# Output of a DFT surrogate for possibly hypothetical materials (not simulated directly)

When ML MoTe2 supported on TaC (100) is calculated with ML-r²SCAN+rVV10 with HSE06 band edges (remark: this method failed a lab check), the n-SBH is 0.27 eV.
When Sc4MgRhIr2(0001) [R-3m] is calculated with ML-RPBE, the H adsorption energy (RPBE) is -0.61 eV.
When CsAl2I6F [Pa-3] is calculated with ML-r²SCAN and HSE06, the electronic contribution to the dielectric constant is 3.05.
When the (311) surface of C6H13NO3 [Fm-3] is calculated with ML-r²SCAN+rVV10, the γ_surf is 0.20 J/m2.
When Al2CdBi4Te10 [P-1] is calculated with ML-r²SCAN and r²SCAN+rVV10, the electronic contribution to the dielectric constant is 14.3.
When a dilute Ba solute in Tl [I41/amd] is calculated with ML-DFT-r2SCAN, the impurity solution energy relative to its pure element is -1.48 eV.
When Ca9Mg3TiFe6O23 [P21/c] (temperature: 300 K) is calculated with ML-r²SCAN+U, the lattice contribution to thermal conductivity in the isotopically pure limit is 3.5 W/(m·K).
When Mg3Ga7Si2Sb3S5 [R3m] is calculated with ML-r²SCAN+rVV10, the compression modulus is 64 GPa.
When Na3VSe2S2 [Cmm2] is calculated with ML-DFT-HSE06, the electronic contribution to the dielectric constant is 4.08.
We ran ML-r²SCAN+rVV10 on melt-quenched amorphous Ge46Te33Se15S6 (at.%) (remark: a learned potential made the glass) and found that its Young's modulus of elasticity is 27.6 GPa.
We ran ML-r²SCAN+rVV10 on melt-quenched amorphous N41Si30C29 (density 2.783 g/cm³) (remark: a learned potential made the glass) and found that its ΔE_form is -0.48 eV atom⁻¹.
When C10H7FN2O2 [P21] is calculated with ML-r²SCAN+rVV10, the mh is 7.9 m₀.
When AuGa deposited on Si (110) is calculated with ML-r²SCAN with HSE06 band edges (remark: this method failed a lab check), the n-SBH is 0.73 eV.
When Na4MgU3N8 [R-3m] is calculated with ML-DFT-r2SCAN, the formation energy per atom is -1.12 eV atom⁻¹.
When the amorphous Al2O3–crystalline Ti3MoC4 interface is calculated with ML-DFT-r2SCAN (remark: a learned potential made the glass; this method failed a lab check), the gate electrode EWF is 4.16 eV.
When melt-quenched amorphous SiO2–La2O3 (87.6 mol% SiO2, 12.4 mol% La2O3) is calculated with ML-DFT-r2SCAN (remark: a learned potential made the glass), the predicted electronic gap counting tail states is 4.52 eV.